Estimates, from a fitted model

Columns: ML-estimated band gap [electronvolts]; ML-estimated thermal conductivity [W/(cm K)]; ML-estimated static dielectric constant
Co1.83Rh1.17O4 1.59, 0.063, 11.5
Sr₂Ge₄TeMoO₁₄ 3.45, 0.0167, 10.5
Ca₃SiS₅ 3.61, 0.0194, 10.3
TePb₀.₉₅Sr₀.₀₅O₃ 3.39, 0.0107, 25.8
SrLa2Ti2.7Mn0.3O10 2.91, 0.0163, 59
TaAlBa₂O₆ 4.58, 0.0449, 19.4
Zn0.1Ba0.9Al4Te7 (Pc) 2.26, 0.0077, 11.9
Na₅KO₃ 3.37, 0.0360, 9.0
Na₂ZnSn₂Se₁.₅S₄.₅ 2.68, 0.0109, 8.8
GaLiSr₅B₁₂S₂₅ 3.42, 0.0180, 8.8
OsK₂H₄Se₆ 1.38, 0.0087, 7.9
MoPr₃Cl₃O₆ 3.05, 0.0152, 16.5
Bi₆Cs₃ClO₁₀ 2.88, 0.0075, 17.8
Pb₀.₉Cu₀.₁O₂ 1.85, 0.0432, 20.4
In₂SrP₄O₁₄ 4.35, 0.0283, 7.5
Ca₃As₂O₈ 5.40, 0.0296, 14.8
Ag₂TiNa₂S₄ 2.07, 0.0073, 10.3
Na3Mo0.92W0.08ClO4 4.62, 0.0183, 5.9
AgZn₂AlS₃.₈Se₀.₂ 3.16, 0.0138, 8.1
Sn₀.₈₇Sb₀.₁₃O₂ 3.91, 0.270, 13.5
In₈Sc₂S₁₅ 1.66, 0.0148, 19.3
In₂S₀.₁₂Se₂.₈₈ 1.72, 0.0109, 14.4
CsGa5S8 3.46, 0.0142, 9.4
In1.39Ga0.61Se3 2.02, 0.0101, 11.2